Compound	Space group	System	Theory	Remark	Result
CrRu5As	P4/mmm	-	ML-r2SCAN	-	current spin polarization 8 %
Cd6Ge2ON	P-4m2, no. 115	-	ML-r2SCAN	-	T_Debye 221 K
BaSrMgTe3	Pnma, no. 62	at 300 K	ML-r2SCAN+rVV10	-	thermal-conductivity-weighted median phonon lifetime 9 ps
Na4HgSb2	R-3m, no. 166	-	ML-r2SCAN and r2SCAN+rVV10	-	ε0 − ε∞ 3.5
Ba3Co8Zn	R3m, no. 160	-	ML-r2SCAN	-	ρ0λ product 33 ×10⁻¹⁶ Ω m²
C11H11BrN2O2	P-1, no. 2	-	ML-r2SCAN + spin-orbit coupling	-	spin-splitting coefficient α for conduction electrons 0.000 eV Å
TeCu2P2	P-3m1, no. 164	-	ML-r2SCAN+rVV10	-	DOS at EF 0.37 per eV per atom
Ga2BiSb	I-42d, no. 122	-	ML-r2SCAN+rVV10	probably metallic, and in good metals electrons carry most of the heat	minimal lattice thermal conductivity (k_min) 0.46 W/m·K
AgAlI3Br	P1, no. 1	-	ML-r2SCAN+rVV10	-	formation energy with SOC -0.7 eV atom⁻¹
skutterudite iridium triarsenide (110)/tetragonal AlInAs2(100) [zincblende (110)] interface	-	-	ML-r2SCAN+rVV10 with HSE06 band edges	-	CBM of IrAs3 relative to AlInAs2 0.4 eV
Mn2Pd9Ga	P23	-	ML-r2SCAN	-	ferromagnetic stabilization energy relative to the lowest competing magnetic order 6 meV per magnetic atom
Mn3Fe3Ga2	P-6m2, no. 187	-	ML-r2SCAN	-	unscreened Drude plasma energy 3.8 eV
PdSi5	Cmmm, no. 65	-	ML-r2SCAN	-	optical reflectivity R at 550 nm 53 %
HfSeS	P3m1, no. 156	nitrogen-for-sulfur substitution (N(S)), in the growth that favours it most	ML-r2SCAN+rVV10 with HSE06 band edges	further charges may be stable	formation energy at the VBM for charge state 0 1.5 eV
Mn3Si3Mo13C2	Ama2, no. 40	-	ML-r2SCAN	-	Debye sound velocity vD 4.3 km s⁻¹
NbSe2F2	P-1	at 300 K	ML-r2SCAN+rVV10	-	50% thermal conductivity accumulation frequency 45 cm-1
nickel(001) on a delafossite-type copper aluminum oxide (01−12) substrate	-	-	ML-r2SCAN+rVV10	-	equilibrium interface separation deq 1.7 Å
trigonal titanium diselenide (0001) on top of trigonal CaZn2As2(0001), fit 2	-	-	ML-r2SCAN+rVV10	-	shortest nearest-neighbour distance across the interface 2.6 Å
ZnMn11O16	C222, no. 21	-	ML-r2SCAN+U and HSE06	-	sum of IR intensities 17112 km/mol
Sr15CaCu8Ir8O48	I-4, no. 82	at 300 K	ML-r2SCAN+U	-	κ-weighted median phonon speed 2.4 km s⁻¹
Sn2CuAl	P4mm, no. 99	-	ML-r2SCAN	-	optical reflectivity R at 650 nm 78 %
LaAs4Se8	F-43m, no. 216	-	ML-r2SCAN	-	total solar absorptance of an opaque surface 62 %
Sr2ZnMoO6	R3, no. 146	-	ML-r2SCAN	-	vibrational contribution to the free energy at 50 K 57 meV per atom
Mg8S7Se	F-43m, no. 216	sulfur interstitial (S(i)), in the growth that favours it most	ML-r2SCAN+rVV10 with HSE06 band edges	further charges may be stable	formation energy at the VBM for charge state +2 0.5 eV
Y3PdGe	C2/m, no. 12	-	ML-r2SCAN	-	R at the reflectance dip 38 %
Ba3Ca2MgSb4	P2221	-	ML-r2SCAN and r2SCAN+rVV10	-	refractive index (RI) 2.9
Ba2MgAs2	Cmc21, no. 36	lanthanum-for-barium substitution (La(Ba))	ML-DD-RSH-CAM	further charges may be stable	(1+/0) level's depth below the conduction band minimum 0.0 eV
PF5	C2/c	-	ML-r2SCAN+rVV10	-	E_CB2 − E_CB1 1.5 eV
Mg6ZrCr3Ga7Se23	R3, no. 146	at 300 K	ML-r2SCAN	-	median mean free path of heat-carrying phonons 109 nm
La6Pd2PtC	P21/c, no. 14	-	ML-r2SCAN	-	DOS at EF with SOC 0.9 per eV per atom
Fe4Rh	I4/mmm, no. 139	-	ML-r2SCAN	-	real part ε1 of the complex permittivity for 633 nm light -2
Li8ThMg6Te3Se18	Fdd2, no. 43	-	ML-r2SCAN	-	T_Debye 262 K